Surrogate-model predictions

Calculations on B2 HoMg(100)/cubic BeS(110) with ML-estimated r2SCAN+rVV10 (remark: this method failed a lab check: work of separation) yield a work of separation of 1.38 J/m².
Calculations on Nb(110) on ZrSi(111) (FeB structure) with ML-estimated r2SCAN+rVV10 (remark: this method has passed no lab check, and failed one on pairs that react) yield a work of separation of 3.81 J/m².
Calculations on D03 LaMg3(110)/hexagonal ZrB2(10-11) with ML-estimated r2SCAN+rVV10 yield a work of separation of 2.47 J/m².
With ML-estimated r2SCAN+rVV10, we obtain for C2/m MgV2O6(001) on Pn-3m Ag2O(110) a work of separation of 0.65 J/m².
Calculations on rhombohedral IrF3(0001)/rhombohedral MgPdF6(0001) with ML-estimated r2SCAN+rVV10 yield a work of separation of 2.4 J/m².
Calculations on I41/a SrZnF4(112) on P63/m Si3N4(10-10) with ML-estimated r2SCAN+rVV10 yield a work of separation of 2.03 J/m².
Calculations on Pm-3n Nb3Sn(110) on P-3m1 MgBe2N2(0001) with ML-estimated r2SCAN+rVV10 (remark: this method failed a lab check: work of separation) yield a work of separation of 1.87 J/m².
With ML-estimated r2SCAN+rVV10, we obtain for bcc W(110)/tetragonal CdZnTe2(112) [zincblende (110)] (remark: this method failed a lab check: work of separation) a work of separation of 1.97 J/m².
Calculations on fcc Pb(110)/cubic TiW(110) [bcc (110)] with ML-estimated r2SCAN+rVV10 yield a work of separation of 2.2 J/m².
Calculations on Pnnm PtGe2(110) on P63/mmc Lu(10-10) with ML-estimated r2SCAN+rVV10 yield a work of separation of 3.36 J/m².
With ML-estimated r2SCAN+rVV10, we obtain for hexagonal Cr2AlC(0001)/bcc Ta(100) a work of separation of 4.78 J/m².
With ML-estimated r2SCAN+rVV10, we obtain for bcc Ta(110)/trigonal BiPO4(10-10) (remark: this method failed a lab check: work of separation) a work of separation of 2.04 J/m².